Machine-learning estimates, not calculations

## SiC(110) [F-43m]/Ba2TiO4(10-1) [P2_1/c] junction
ML-estimated r²SCAN+rVV10 results
work of separation: 2 J m-2

## PdCu3(100) [Pm-3m]/ZnTe(110) [F-43m] junction
ML-estimated r²SCAN+rVV10 results
remark: this method failed a lab check: work of separation
work of separation: 1.38 J m-2

## ZrRh3(111) [Pm-3m]/Cu2CdSnS4(103) [I-42m] junction
ML-estimated r²SCAN+rVV10 results
remark: this method failed a lab check: work of separation
work of separation: 2.63 J m-2

## Pm-3m ScPd3(111) on P63/mmc GaSe(0001)
ML-estimated r²SCAN+rVV10 results
remark: this method failed a lab check: work of separation
work of separation: 0.95 J m-2

## PdAs2(110) [Pa-3]/Ni3Si(110) [Pm-3m] junction
ML-estimated r²SCAN+rVV10 results
work of separation: 3.27 J m-2

## Pm-3n Nb3Sn(100) on P42/n Hf3Ge(100)
ML-estimated r²SCAN+rVV10 results
work of separation: 4.17 J m-2

## La2O3(01-11) [P-3m1]/TbPO4(100) [I4_1/amd] junction
ML-estimated r²SCAN+rVV10 results
work of separation: 1.14 J m-2

## R-3m RbDyO2(0001) on C2/m Gd3BiO3(20-1)
ML-estimated r²SCAN+rVV10 results
work of separation: 0.66 J m-2

## Y2C(0001) [R-3m]/SiTe2(0001) [P-3m1] junction
ML-estimated r²SCAN+rVV10 results
work of separation: 3.03 J m-2

## F-43m BN(110) on F-43m BeTe(110)
ML-estimated r²SCAN+rVV10 results
work of separation: 0.24 J m-2

## Pt(111) [Fm-3m]/Hf3Si2(110) [P4/mbm] junction
ML-estimated r²SCAN+rVV10 results
work of separation: 6.32 J m-2

## TaN(10-10) [P-6m2]/YSi2(001) [I4_1/amd] junction
ML-estimated r²SCAN+rVV10 results
work of separation: 1.35 J m-2

## Ta4AlC3(0001) [P6_3/mmc]/ZnO(0001)A [P6_3mc] junction
ML-estimated r²SCAN+rVV10 results
remark: this method failed a lab check: work of separation
work of separation: 4.11 J m-2

## HfO2(001) [Pbca]/NdN(100) [Fm-3m] junction
ML-estimated r²SCAN+rVV10 results
work of separation: 1.89 J m-2

## Al(111) on O-ended PtCoO2(0001) (delafossite structure)
ML-estimated r²SCAN+rVV10 results
remark: this method has passed no lab check, and failed one on pairs that react
work of separation: 4.56 J m-2

## Th(100) [Fm-3m]/Gd2Ti2O7(100) [Fd-3m] junction
ML-estimated r²SCAN+rVV10 results
remark: this method failed a lab check: work of separation
work of separation: 2.09 J m-2

## BaMg2Sb2(10-11) [P-3m1]/BaZnF4(110) [Cmc2_1] junction
ML-estimated r²SCAN+rVV10 results
work of separation: 0.88 J m-2

## P6/mmm NbB2(11-20) on Pmmn Cu3Al(001)
ML-estimated r²SCAN+rVV10 results
work of separation: 2.95 J m-2

## Pd(111) [Fm-3m]/Na3P(10-10) [P6_3/mmc] junction
ML-estimated r²SCAN+rVV10 results
remark: this method failed a lab check: work of separation
work of separation: 1.65 J m-2

## CaAg(111) [Cmcm]/Li(100) [Im-3m] junction
ML-estimated r²SCAN+rVV10 results
work of separation: 1.06 J m-2

## SrSiO3(11-1) [C2/c]/K2PtS2(001) [Immm] junction
ML-estimated r²SCAN+rVV10 results
work of separation: 0.32 J m-2

## Pm-3m SrMg(110) on C2/m Nb6C5(11-1)
ML-estimated r²SCAN+rVV10 results
work of separation: 2.28 J m-2

## RuB2(100) [Pmmn]/RbTbSe2(0001) [R-3m] junction
ML-estimated r²SCAN+rVV10 results
remark: this method failed a lab check: work of separation
work of separation: 0.51 J m-2

## YB12(111) [Fm-3m]/C(111) [Fd-3m] junction
ML-estimated r²SCAN+rVV10 results
remark: this method failed a lab check: work of separation
work of separation: 6.69 J m-2

## Pt2Si(101) [I4/mmm]/Cu3Al(021) [Pmmn] junction
ML-estimated r²SCAN+rVV10 results
work of separation: 2.75 J m-2

## LiAlO2(100) (γ-LiAlO2 structure)–Zn(0001) interface
ML-estimated r²SCAN+rVV10 results
remark: this method failed a lab check: a work of adhesion's change between two substrates
work of separation: 0.42 J m-2

## Pm-3m NiAl(110) on I41/amd YSi2(001)
ML-estimated r²SCAN+rVV10 results
work of separation: 2.52 J m-2

## WS2(0001) [P6_3/mmc]/ScVO4(101) [I4_1/amd] junction
ML-estimated r²SCAN+rVV10 results
work of separation: 0.38 J m-2

## CoGa3(100) [P4_2/mnm]/La(111) [Fm-3m] junction
ML-estimated r²SCAN+rVV10 results
work of separation: 2.76 J m-2

## C2/m NbTe2(20-1) on Ibam SiS2(100)
ML-estimated r²SCAN+rVV10 results
remark: this method failed a lab check: work of separation
work of separation: 0.15 J m-2

## Sc2C(0001) [P-3m1]/GeO2(10-10) [P3_121] junction
ML-estimated r²SCAN+rVV10 results
remark: this method failed a lab check: work of separation
work of separation: 4.57 J m-2

## YCu5(10-10) [P6/mmm]/Tc(0001) [P6_3/mmc] junction
ML-estimated r²SCAN+rVV10 results
work of separation: 3.37 J m-2